Approximate values from a learned model for possibly hypothetical materials.

Q: What does ML-DFT-r2SCAN give for Zr3Tc4PdAu (001) (I4/mmm)?
A: The surface energy is 1.6 J m⁻².

Q: What does ML-DFT-r2SCAN give for Ga10Fe5Se8S12 (I-42m)?
A: The m_e* is 5 mₑ.

Task: estimate the ML-DFT-r2SCAN result for TaAl3Si (Immm).
Answer: predicted band gap E_g 0.0 eV

Task: estimate the ML-DFT-r2SCAN result for BaYCuO3 (Pbcm).
Answer: m_e* 1.1 mₑ